Learned estimates of DFT results

formula	symmetry	method	hole mass [m_e]
monoclinic Cs2Na2La4ZnSnSe11	P21	ML-r2SCAN+rVV10	1.72